Sc2WO6 in Pnnm
functional: ML-r2SCAN
atomization energy per atom with SOC: 6.82 eV atom⁻¹

Cu2Au4Sn3 in C2/m
functional: ML-r2SCAN
atomization energy per atom with SOC: 3.51 eV atom⁻¹

Ba2Mn6Zn9Ag in C2/m
functional: ML-r2SCAN
atomization energy per atom with SOC: 2.33 eV atom⁻¹

SrPd3Ta2 in P6/mmm
functional: ML-r2SCAN
atomization energy per atom with SOC: 5.10 eV atom⁻¹

WMgTi2 in I4/mmm
functional: ML-r2SCAN
atomization energy per atom with SOC: 4.57 eV atom⁻¹

Sc6Ir2Te3Se in C2/m
functional: ML-r²SCAN+rVV10
atomization energy per atom with SOC: 5.31 eV atom⁻¹

Re6H15C12SeIO2 in P-1
functional: ML-r²SCAN+rVV10
atomization energy per atom with SOC: 5.13 eV atom⁻¹

V3Al5 in Cmmm
functional: ML-r2SCAN
atomization energy per atom with SOC: 4.27 eV atom⁻¹

B6SnP2 in Amm2
functional: ML-r²SCAN+rVV10
atomization energy per atom with SOC: 5.46 eV atom⁻¹

KNaAuBi in P2_1/m
functional: ML-r²SCAN+rVV10
atomization energy per atom with SOC: 2.41 eV atom⁻¹

Ca6Ir2In in Immm
functional: ML-r2SCAN
atomization energy per atom with SOC: 3.42 eV atom⁻¹

TiS5 in Cm
functional: ML-r²SCAN+rVV10
atomization energy per atom with SOC: 4.07 eV atom⁻¹

Hf2Ru3Te in P4/mnc
functional: ML-r2SCAN
atomization energy per atom with SOC: 5.92 eV atom⁻¹

Ag3Au4 in R-3
functional: ML-r2SCAN
atomization energy per atom with SOC: 3.33 eV atom⁻¹

CaLi5Si2 in Immm
functional: ML-r2SCAN
atomization energy per atom with SOC: 2.69 eV atom⁻¹

Hf3TiSn2N2 in P3m1
functional: ML-r2SCAN
atomization energy per atom with SOC: 5.95 eV atom⁻¹

CaSPt in F-43m
functional: ML-r2SCAN
atomization energy per atom with SOC: 4.59 eV atom⁻¹

LaAc(AsS4)2 in I-4m2
functional: ML-r2SCAN
atomization energy per atom with SOC: 4.12 eV atom⁻¹

Dy2Ru3Ge5 in Ibam
functional: ML-r2SCAN
atomization energy per atom with SOC: 5.27 eV atom⁻¹

Sc3TiAl8 in R3m
functional: ML-r2SCAN
atomization energy per atom with SOC: 4.29 eV atom⁻¹

SrLa2Mn2HgBr14 in P2/m
functional: ML-r²SCAN+rVV10
atomization energy per atom with SOC: 3.47 eV atom⁻¹

NbCu3Bi3Se5 in P2_13
functional: ML-r2SCAN
atomization energy per atom with SOC: 3.23 eV atom⁻¹

Ca2YbNi2O4Br2 in I4/mmm
functional: ML-r²SCAN+rVV10
atomization energy per atom with SOC: 5.05 eV atom⁻¹

Hf8MgGa2 in C2/m
functional: ML-r2SCAN
atomization energy per atom with SOC: 5.22 eV atom⁻¹

AlTi2TaCo8 in R3m
functional: ML-r2SCAN
atomization energy per atom with SOC: 5.02 eV atom⁻¹

YRbTeSe in Cmm2
functional: ML-r²SCAN+rVV10
atomization energy per atom with SOC: 4.23 eV atom⁻¹

Cu2Al in I4/mmm
functional: ML-r2SCAN
atomization energy per atom with SOC: 4.02 eV atom⁻¹

Ca2La2Bi2As in I4/mmm
functional: ML-r²SCAN+rVV10
atomization energy per atom with SOC: 4.04 eV atom⁻¹

NpTi2Al3Te4Se6 in R3m
functional: ML-r²SCAN+rVV10
atomization energy per atom with SOC: 4.14 eV atom⁻¹

Rh2TaAl in P4/mmm
functional: ML-r2SCAN
atomization energy per atom with SOC: 6.29 eV atom⁻¹

ClSbF6 in Fm-3m
functional: ML-r2SCAN
atomization energy per atom with SOC: 2.94 eV atom⁻¹

La4Ga10CuPt6Rh3 in Cmcm
functional: ML-r2SCAN
atomization energy per atom with SOC: 4.86 eV atom⁻¹